Estimates from a network trained on simulations for materials that may not exist (not simulated directly):

With an ML model of a dielectric-dependent hybrid with spin–orbit coupling, we obtain for the junction between LaLu0.25Al0.75O3 and KSbO3 on a (001) SrTiO3 substrate (remark: this method failed a lab check) a conduction band lineup (second layer measured from the first layer) of -4.04 eV.
With ML-r2SCAN+rVV10, we obtain for HoRh (110) with a Li (100) overlayer (remark: this method failed a lab check) a W_sep of 1.62 J/m2.
With ML-r2SCAN+rVV10 with HSE06 band edges, we obtain for the KF (100)/Ge (110) heterojunction a valence band lineup (film measured from the substrate) of -4.55 eV.
With ML-r2SCAN+rVV10 with HSE06 band edges, we obtain for PrPt2 (110) on top of HfSe3 (101) (remark: this method failed a lab check; 4f levels left out) an electron injection barrier of 0.47 eV.